Surrogate-model predictions

* 3C-SiC, vacancy-mediated Cl_Si (V_Si partner) in the 0 charge state: ML-predicted HSE06 long-range migration barrier 5.26 eV